Surrogate-model predictions

| crystal | theory | remark | work of separation [J/m²] |
|---|---|---|---|
| rhombohedral LiPb(10-11) with an orthorhombic ZrTe5(010) overlayer | estimated r2SCAN+rVV10 | - | 1.02 |
| cubic CaSe(100) with a tetragonal Nb4N5(001) overlayer | estimated r2SCAN+rVV10 | this method failed a lab check: work of separation | 0.78 |